Estimates, from a fitted model

Columns: ML-estimated electron work function [eV]; ML-estimated thermal conductivity k [W/(m K)]; ML-estimated heat of formation [eV atom⁻¹]
Pd4Gd3Sm2 | 3.1 11.1 -0.79
La1.21Sr1.79Mn2O7 | 4.0 7.3 -2.89
TcBa3 | 2.4 3.20 0.15
Dy0.95Sc0.05 (space group P63/mmc) | 3.2 8.2 -0.06
In3Hf5 | 4.2 5.8 -0.30
FeS4P | 5.0 3.61 -0.43
GeRuS4 | 5.3 9.2 -0.50
La0.74Mn2O7Sr2.26 | 4.4 2.33 -2.81
SnO1.39Se0.61 | 5.3 8.7 -1.43
Ni2YCa | 2.9 28.3 -0.26
GdLiSi | 2.9 3.42 -0.65
SnH5CN2Cl3 | 5.0 1.09 -0.49
BaFe1.85Co0.15As2 | 3.2 2.11 -0.63
Ga3Te3As | 4.8 2.02 -0.49
Co2Nb2Mn6O13 | 4.5 2.04 -2.20
Au0.4Sc0.6 | 3.7 5.6 -0.71
AlSe | 5.4 14.3 -0.98
FeKN (space group P4/nmm) | 2.5 8.3 -0.26
Ir4Ca3 | 2.8 18.4 -0.38
ZrRb2I6 | 4.6 0.501 -1.41
Si0.06Os0.94 | 5.3 44.2 -0.05